Estimates, from a fitted model

For each compound: ML-estimated bulk modulus [GPa]; ML-estimated thermal conductivity [W/(m K)]; ML-estimated maximum zone-centre phonon frequency [cm-1]; ML-estimated average atomic volume [Å³ per atom]
La6CeAlSb8Pt6: 95, 0.93, 245, 25.3
Al0.59Fe0.41O2H: 137, 5.6, 2050, 8.41
SnPIr: 163, 13.2, 382, 17.79
BaW2O7: 65, 1.97, 997, 14.11
SnHgRh4: 192, 14.2, 242, 15.64
Ca0.88La0.12MnO3: 180, 3.10, 714, 10.62
Mn6Te9SO26: 46.1, 1.56, 869, 15.10
Sc0.5Zr1.69F2.31: 98, 3.85, 445, 15.45
Cu0.8Ba0.2Cr2O4: 162, 5.3, 684, 10.43
Ca2BiReO6: 126, 2.09, 745, 13.35
CsGaO6Si2: 49.8, 2.66, 1130, 15.66
La6N5: 99, 7.0, 400, 19.52
AlVMo: 185, 13.7, 384, 14.63
Ni8B3P2: 210, 18.1, 675, 9.78
PdMgO2: 152, 25.0, 630, 10.78
C5Rh4: 231, 25.0, 1004, 10.53